Predictions of a model fitted to DFT for known or invented materials.

When a (001) slab of VMoH₂S₂ (#26) is calculated with ML-r2SCAN+rVV10, the surface energy is 0.7 J/m2.
We ran ML-r2SCAN on a (0001) slab of Ca₃LaZn₈ (#160) and found that its surface energy is 0.9 J/m2.